These calculated values have been blurred a little, so none is exact.

In this work, the impurity-vacancy binding energy (positive for attraction) for Vac_Pt-mediated Co_Pt diffusion in fcc Pt (remark: In r2SCAN the guest polarises the host, so that the supercell has 24 Bohr magnetons at the lowest form, and 20 at the saddle; The program warned of saddle_point at the lowest form or on the highest hop, so an electronic state may not be the lowest) at the approximate DFT-r2SCAN level is 0.08 eV.
Applied to a carbon dopant on an oxygen site complexed with the copper interstitial in monoclinic HfO2 (remark: a level of C_O–Cu_i may be missing), approximate DFT-HSE06 gives the pairing energy (energy released on pairing) for neutral pair from neutral constituents as about 3.7 eV.
The approximate r2SCAN+rVV10 data give the interface separation energy for enargite-type Cu3PSe4(010) deposited on trigonal HfSe2(0001) as 0.1 J/m^2.
As for Cu_i at the Si0.75Ge0.25/Si(110) heterointerface (1.19×10¹⁴ atoms/cm²) (remark: the alloy is an ordered stand-in), the impurity segregation energy (interface minus bulk Si0.75Ge0.25) with approximate DFT-r2SCAN comes out at about -0.01 eV.
For the ΔE (interstitial in Ge bulk minus main interface site) for O as an interstitial at the interface of Si0.5Ge0.5 on Ge(001) (1.55×10¹⁴ per cm²) (remark: the alloy is an ordered stand-in), the approximate DFT-HSE06 value is about 1.7 eV.
At the approximate r2SCAN+rVV10 with HSE06 band edges level, the hole injection barrier for tetragonal ZrS(001)/orthorhombic InPO4(011) (remark: this method failed a lab check: a barrier's change between two metals on one substrate) is about 3.7 eV.
The approximate DFT-HSE06 E(impurity at interface) − E(impurity in bulk Si) for an interfacial B_Ge or B_Si defect in the Ge/Si(001) heterostructure (1.69×10¹⁴ atoms/cm²) is about -0.35 eV.
We consider Vac_O-mediated S_O diffusion in wurtzite BeO (neutral) (remark: At the highest saddle the closed shell isn't the lowest electronic state), for which the approximate DFT-HSE06 highest saddle-point energy for solute jumps is 4.68 eV.
In the case of the 2D heterostructure MgI2/MoxW1−xSe2 (x = 0.5), the CBO (MgI2 − Mo0.5W0.5Se2) from approximate r2SCAN+rVV10 with HSE06 band edges is 1.01 eV.
For the AlxGa1−xP (x = 0.8125)/AlAs1−xPx (x = 0.875) heterojunction grown on GaP(001), the CBO (AlAs0.125P0.875 − Al0.8125Ga0.1875P) at the approximate HSE06 with spin–orbit coupling level of theory is -0.11 eV.
If you need the highest saddle-point energy for solute jumps for Vac_Co-mediated Mg_Co diffusion in fluorite-type CoSi2, approximate DFT-r2SCAN gives about 3.0 eV.
The CBO (InP − CdS0.8125Se0.1875) for CdS0.8125Se0.1875/InP on InP(110) (remark: this method failed a lab check: barrier for electrons), according to approximate HSE06 with spin–orbit coupling, is about 0.27 eV.
[approximate DFT-HSE06] The metastable transition level ε(-/0) measured down from the CBM for an aluminum dopant on a lanthanum site complexed with interstitial oxygen in A-type La2O3 is about 2.9 eV.
For a zirconium dopant on a scandium site complexed with a scandium vacancy defect in cubic Sc2O3, the pairing energy (energy released on pairing) for (Zr_Sc–Vac_Sc)′′ from Zr_Sc^• + Vac_Sc′′′ at the approximate PBE0 level of theory is 0.9 eV.
With approximate DFT-r2SCAN, the W_sep (unrelaxed) for an AlSc/amorphous Al2O3 gate stack (remark: a learned potential made the glass) is 2.2 J/m^2.
When S on O's site next to Zn on Ga's site in beta-Ga2O3 (C2/m) is treated with approximate DFT-HSE06, the metastable transition level ε(0/+) measured down from the CBM is about 1.68 eV.
In this work, the E(impurity at interface) − E(impurity in bulk Ge) for O_i at the GaAs/Ge(001) heterointerface (1.55×10¹⁴ atoms/cm²) (remark: a nearly equal site gives another shift) at the approximate DFT-r2SCAN level is -0.15 eV.
Within the approximate r2SCAN+rVV10 approximation, the work of interfacial separation per unit area for the Au(001)/TiSi(001) (FeB type) interface takes the value 2.74 J/m^2.
